At the ML-r2SCAN on a learned potential's paths level, Sb migration by the vacancy mechanism in TbSb (P63mc) (charge: -3, path: the easiest) shows a migration energy of 1.90 eV.
According to ML-r2SCAN+rVV10 with HSE06 band edges, orthorhombic AlGaN2(010) [wurtzite (10-10)]/cubic Li3Sb(110) has a valence band discontinuity ΔEv (positive if higher in AlGaN2) of -2.35 eV.
According to ML-r2SCAN+rVV10 with HSE06 band edges, tetragonal LiOH(001)/orthorhombic Sr2Nb2O7(010), lattice match 2 has a valence band discontinuity ΔEv (positive if higher in LiOH) of 0.29 eV.
According to ML-r²SCAN, La4SbSeF4 (P1, no. 1) has a bulk modulus K of 67 GPa.
According to ML-r²SCAN, Ba2RuO6 (Cm, no. 8) has a shear modulus of 22.6 GPa.
At the ML-r²SCAN level, Co as a dilute alloying solute in zirconium (P6/mmm, no. 191) shows a dissolution energy from the elemental solute of 0.89 eV.
According to ML-r²SCAN, a neutral sulfur vacancy (VS) in Na2Mo3S4 (P-1, no. 2) (μ_S at the S-rich limit) has a formation energy E_f of 3.62 eV.
According to ML-r2SCAN+rVV10, TlAsO2 (Pca21, no. 29) has an estimated band gap of 2.78 eV.